Learned estimates of DFT results for real and hypothetical materials (not first-principles results).

MgS₀.₃₁₂₅Te₀.₆₈₇₅/Zn₀.₃₇₅Cd₀.₂₅Mg₀.₃₇₅Se heterojunction on InP(001) by ML-HSE06 + spin-orbit coupling (remark: this method failed a lab check) -> valence-band edge of MgS₀.₃₁₂₅Te₀.₆₈₇₅ above that of Zn₀.₃₇₅Cd₀.₂₅Mg₀.₃₇₅Se 0.66 eV
Al7Pd2Ga2 (space group C2/m), (11-1) surface by ML-r²SCAN -> vacuum work function 4.26 eV
KAgBr3 (space group R-3c) by ML-r²SCAN -> formation enthalpy -1.00 eV atom⁻¹
orthorhombic SrCaCd₂O₄ (space group Pbcn) by ML-HSE06 -> predicted electronic band gap 2.59 eV